Estimates from a network trained on simulations for materials that may not exist (not calculations):

We ran ML-r2SCAN+rVV10 with HSE06 band edges on P21/c Ag2SiS3(001) on Fm-3m CaF2(110), fit 2 and found that its band offset VBM(Ag₂SiS₃) − VBM(CaF₂) is 3.7 eV.

We ran ML-r2SCAN with HSE06's shift on amorphous Te66Fe34 oxide (remark: a learned potential made the glass; this method failed a lab check) and found that its predicted Tauc gap is 3.5 eV.

We ran ML-r²SCAN on amorphous Ca₀.₇₃Co₀.₂₇ (remark: a learned potential made the glass) and found that its mass density ρm is 2.3 g/cc.

When a boron interstitial defect (Bᵢ) in DyInS₂ (No. 166) is calculated with an ML model of the study of a defect (r2SCAN+rVV10, against HSE06's band edges) (remark: further charges may be stable), the defect formation energy (DFE) with EF at the center of the band gap, under defect-favoring growth conditions is 3.3 eV.

When Y5Mg4In10Ga2Rh (P4/mmm) is calculated with ML-r²SCAN, the r2SCAN plasma frequency is 4.3 eV.

When a neutral vacancy on the zirconium sublattice (VZr) in Zr₃Ti₂Te₃ (No. 193) (Zr-rich chemical potentials) is calculated with ML-r²SCAN, the E_f is 0.7 eV.

We ran ML-r²SCAN on crystalline PbAlN2 on amorphous HfO2 with 2 O/nm² between them (remark: a learned potential made the glass) and found that its unrelaxed work of adhesion is 2.9 J m⁻².

We ran ML-r2SCAN+rVV10 on B4H4Li2O6 (C2221) (at 300 K) and found that its isotope-pure lattice thermal conductivity (LTC) is 4 W m-1 K-1.

We ran ML-r2SCAN+U on CuMg₃₀ZnO₃₂ (No. 123) and found that its hole effective mass mh* is 15 m₀.

When a vacancy on the phosphorus sublattice (VP) in Th₃Mg₆Si₃AsP₁₅ (No. 43) is calculated with ML-HSE (remark: further charges may be stable), the (+1/0) donor level above the valence band is 1.2 eV.

When AcBr₂ (No. 229) is calculated with ML-r²SCAN, the electron-phonon resistivity at 300 K is 75 micro-ohm cm.

We ran ML-r²SCAN on the (001) surface of Ag2SbTe (Amm2) and found that its WF is 4.7 eV.